# ML estimates for known or invented materials (not simulated directly)

Within ML-r2SCAN+rVV10, Ba<sub>2</sub>HgAu<sub>3</sub>Bi<sub>4</sub> [No. 115] is found to have a reflectivity at 633 nm of 52.8 %.